Surrogate-model predictions

{"formula": "Ti₃InN(100)/rhombohedral GeTe(112̄0) interface", "xc": "ML-predicted r2SCAN+rVV10", "remark": "this method failed a lab check: work of separation", "interfacial work of separation [J/m^2]": 2.33}
{"formula": "BaHfN₂(001)/monoclinic HfZrO₄(001) [ferroelectric hafnia (100)] interface", "xc": "ML-predicted r2SCAN+rVV10", "interfacial work of separation [J/m^2]": 0.85}
{"formula": "Co₂AlSi₂(011̄1)/SnO₂(101) interface", "xc": "ML-predicted r2SCAN+rVV10", "remark": "this method failed a lab check: work of separation", "interfacial work of separation [J/m^2]": 2.28}
{"formula": "Fm-3m ScSb(100) on Fm-3m TiN(100)", "xc": "ML-predicted r2SCAN+rVV10", "interfacial work of separation [J/m^2]": 1.16}
{"formula": "ErMg(111)/Mo(110) interface", "xc": "ML-predicted r2SCAN+rVV10", "interfacial work of separation [J/m^2]": 3.2}
{"formula": "CaAg(111)/BaF₂(110) interface", "xc": "ML-predicted r2SCAN+rVV10", "remark": "this method failed a lab check: work of separation", "interfacial work of separation [J/m^2]": 0.69}
{"formula": "Fd-3m Ge(100) on Aem2 Bi2TeO5(100)", "xc": "ML-predicted r2SCAN+rVV10", "interfacial work of separation [J/m^2]": 0.8}
{"formula": "BaNbO₃(100)/LaSF(101) interface", "xc": "ML-predicted r2SCAN+rVV10", "remark": "this method failed a lab check: work of separation", "interfacial work of separation [J/m^2]": 1.37}
{"formula": "P-6m2 NbN(10-12) on I4/mmm Pt2Si(112)", "xc": "ML-predicted r2SCAN+rVV10", "interfacial work of separation [J/m^2]": 3.85}
{"formula": "Pm-3m ScPt3(111) on P-3m1 TiSe2(0001)", "xc": "ML-predicted r2SCAN+rVV10", "interfacial work of separation [J/m^2]": 1.36}
{"formula": "SrMg(100)/LaOBr(001) interface", "xc": "ML-predicted r2SCAN+rVV10", "remark": "this method failed a lab check: work of separation", "interfacial work of separation [J/m^2]": 0.4}
{"formula": "ZrGe(010)/rhombohedral GeTe(112̄0) interface", "xc": "ML-predicted r2SCAN+rVV10", "remark": "this method failed a lab check: work of separation", "interfacial work of separation [J/m^2]": 1.69}
{"formula": "CuSe₂(010)/V₃B₄(001) interface", "xc": "ML-predicted r2SCAN+rVV10", "interfacial work of separation [J/m^2]": 3.17}
{"formula": "MgB₂(101̄0)/SrZn₂P₂(0001) interface", "xc": "ML-predicted r2SCAN+rVV10", "remark": "this method failed a lab check: work of separation", "interfacial work of separation [J/m^2]": 1.88}
{"formula": "Pbcn V2C(111) on P42/mnm MgSb2O6(001)", "xc": "ML-predicted r2SCAN+rVV10", "remark": "this method failed a lab check: work of separation", "interfacial work of separation [J/m^2]": 4.88}
{"formula": "BaPd(010)/ZrB₁₂(110) interface", "xc": "ML-predicted r2SCAN+rVV10", "interfacial work of separation [J/m^2]": 2.1}
{"formula": "I4/mcm Mo5Si3(101) on F-43m BeS(110)", "xc": "ML-predicted r2SCAN+rVV10", "remark": "this method failed a lab check: work of separation", "interfacial work of separation [J/m^2]": 1.37}
{"formula": "Ni₃P(110)/Cr₃Si(100) interface", "xc": "ML-predicted r2SCAN+rVV10", "interfacial work of separation [J/m^2]": 3.76}
{"formula": "Ta₂Se(001)/Ba₄As₂O(001) interface", "xc": "ML-predicted r2SCAN+rVV10", "remark": "this method failed a lab check: work of separation", "interfacial work of separation [J/m^2]": 0.45}
{"formula": "Gd₂BiO₂(001)/NdB₃O₆(101̄) interface", "xc": "ML-predicted r2SCAN+rVV10", "remark": "this method failed a lab check: work of separation", "interfacial work of separation [J/m^2]": 1.71}
{"formula": "I4/mcm TiSb2(112) on P63/mmc Lu(0001)", "xc": "ML-predicted r2SCAN+rVV10", "interfacial work of separation [J/m^2]": 2.54}
{"formula": "MgWO₄(010) with a Zn(0001) overlayer", "xc": "ML-predicted r2SCAN+rVV10", "remark": "this method failed a lab check: a work of adhesion's change between two substrates", "interfacial work of separation [J/m^2]": 0.36}
{"formula": "Im-3m K(100) on P63mc ZnO(10-10)", "xc": "ML-predicted r2SCAN+rVV10", "remark": "this method failed a lab check: work of separation", "interfacial work of separation [J/m^2]": 0.86}
{"formula": "LaScO₃(001) with a La(111) overlayer", "xc": "ML-predicted r2SCAN+rVV10", "remark": "this method failed a lab check: a work of adhesion's change between two substrates", "interfacial work of separation [J/m^2]": 1.45}
{"formula": "Pnma Ni2Ge(100) on Fd-3m Ca2Ta2O7(100)", "xc": "ML-predicted r2SCAN+rVV10", "remark": "this method failed a lab check: work of separation", "interfacial work of separation [J/m^2]": 1.12}
{"formula": "P6/mmm AlB2(0001) on Cmcm BaZnOS(010)", "xc": "ML-predicted r2SCAN+rVV10", "remark": "this method failed a lab check: work of separation", "interfacial work of separation [J/m^2]": 0.62}
{"formula": "P63/mmc WSe2(0001) on F-43m BeTe(100)", "xc": "ML-predicted r2SCAN+rVV10", "interfacial work of separation [J/m^2]": 0.34}
{"formula": "Mg(0001)/NiAs(101̄1) interface", "xc": "ML-predicted r2SCAN+rVV10", "interfacial work of separation [J/m^2]": 1.99}
{"formula": "Ru(101̄0)/RbTbS₂(101̄1) interface", "xc": "ML-predicted r2SCAN+rVV10", "remark": "this method failed a lab check: work of separation", "interfacial work of separation [J/m^2]": 1.38}
{"formula": "LaCd(100)/body-centered cubic W(110) interface", "xc": "ML-predicted r2SCAN+rVV10", "interfacial work of separation [J/m^2]": 2.89}
{"formula": "MgGa₂O₄(001) with a TiN(001) overlayer", "xc": "ML-predicted r2SCAN+rVV10", "remark": "this method failed a lab check: a work of adhesion's change between two substrates", "interfacial work of separation [J/m^2]": 2.12}
{"formula": "Mg(101̄0)/SrSb₂O₆(112̄0) interface", "xc": "ML-predicted r2SCAN+rVV10", "remark": "this method failed a lab check: work of separation", "interfacial work of separation [J/m^2]": 3.26}